These calculated values have been blurred a little, so none is exact

zinc-blende GaAs, Se on the As sublattice as a nearest neighbour of interstitial H / approximate HSE06 / transition level above valence band (+2/0): -0.62 eV
wurtzite AlN, O-on-N substitution immediately neighbouring an extra N atom between lattice sites / approximate HSE06 (remark: O_N–N_i(+2) is lower with its parts further apart; the host may rearrange around O_N–N_i(+2); the host may rearrange around O_N–N_i(+1)) / transition level above valence band (+2/+1): 0.87 eV
hexagonal GaN, Mn_Ga-Li_i pair / approximate HSE06 / (+1/0) level measured from the valence band maximum: 0.62 eV
monoclinic ZrO2, N on O's site next to N on O's site / approximate HSE06 / thermodynamic charge transition level (+2/+1) from the valence band: 2.57 eV
InGaZnO4 [P2/m], first-neighbour pair formed by interstitial H and substitutional W on the In site, an ordered alloy / approximate HSE06 / E(+3/+2) − E_VBM: 2.05 eV
zircon, ZrSiO4, nearest-neighbour pair of one La atom in place of a host Zr atom and N substituting for O / approximate HSE06 / transition level for +1/0 relative to the VBM: 1.46 eV
bixbyite In2O3, N on O's site / approximate HSE06 / location of ε(+2/0) above the valence band edge: 1.35 eV
zinc-blende GaP [F-43m], Zn_Ga-V_P pair / approximate HSE06 / transition level above valence band (0/-1): 2.01 eV
diamond cubic Si [Fd-3m], Ge_Si-Si_i complex / approximate HSE06 / location of ε(+2/0) above the valence band edge: 0.47 eV
C [Fd-3m], As substituting for C paired with Mg at a C site / approximate HSE06 / +1/0 thermodynamic level (from VBM): 2.67 eV
h-BN [P63/mmc], Al on B's site next to B on N's site / approximate HSE06 / ε(+1/0) referenced to the valence band edge: 1.76 eV
zinc-blende BAs, 1NN complex of the V_As defect with the H_i defect / approximate HSE06 (remark: v_As–H_i(0) can rearrange into a lower defect; v_As–H_i(-1) can rearrange into a lower defect; v_As–H_i can rearrange into a lower defect) / transition level above valence band (0/-1): 1.61 eV